Estimates from a network trained on simulations for real and hypothetical materials.

Calculations on the (11-20) surface of CoHf3Te6 (R-3) with ML-r2SCAN meta-GGA yield a work function of 4.7 eV.
Calculations on non-crystalline 86.9Ta2O5–9.3HfO2–3.7GeO2 (mol%) with ML-r2SCAN meta-GGA (remark: a learned potential made the glass) yield a static dielectric constant of 19.
With ML-HSE06 hybrid DFT, we obtain for a hafnium substitutional on cadmium in CdAg2SiTe4 (I-42m) (remark: further charges may be stable) a transition level above valence band (0/-1) of 1.4 eV.
With an ML model of a dielectric-dependent hybrid + spin-orbit coupling, we obtain for the Ca0.5Pb0.5TiO3–La0.5Bi0.5GaO3 heterointerface, coherently strained to (001)-oriented AgNbO3 (remark: this method failed a lab check) a hole barrier from the first layer into the second of 0.6 eV.
With ML-r2SCAN+rVV10 with HSE06 band edges, we obtain for monolayer WSSe (Se side down) on PdBi2 (remark: this method failed a lab check) an electron barrier of 0.7 eV.
Calculations on InMg2F7 (P21/c) with ML-HSE06 hybrid DFT yield a predicted band gap of 7.3 eV.
Calculations on non-crystalline Sb53Si16Te31 with ML-r2SCAN+rVV10 (remark: a learned potential made the glass) yield a formation energy of 0.1 eV/atom.
Calculations on hexagonal NbN(10-10) on a CdSnP2(110) substrate with ML-r2SCAN+rVV10 with HSE06 band edges (remark: this method failed a lab check) yield an electron barrier of 0.3 eV.